Estimated by a model fitted to DFT

With surrogate HSE06, we obtain for the nearest-neighbour pair of one Cu atom in an interstitial position and the Be interstitial in HfO2 (Pca21) an energy gain upon Be_i(0) + Cu_i(+1) → Be_i–Cu_i(+1) of 0.48 eV. With ML-HSE06, we obtain for Si occupying one Ga site adjacent to one Cu atom in an interstitial position in zinc-blende GaAs a stabilization energy of the pair in Si_Ga(+1) + Cu_i(+1) → Si_Ga–Cu_i(+2) of -0.24 eV. With surrogate HSE06, we obtain for a nearest-neighbor pair of interstitial manganese and indium at a silicon site in diamond cubic Si (Fd-3m) a binding energy (positive if they attract) (In_Si(-1) + Mn_i(+1) → In_Si–Mn_i(0)) of 0.71 eV. With estimated HSE06, we obtain for a nearest-neighbor pair of substitutional lanthanum on the germanium sublattice and hafnium on the germanium site in alpha-quartz GeO2 (P3121) an association energy for Hf_Ge(0) + La_Ge(0) → Hf_Ge–La_Ge(0) of 0.48 eV.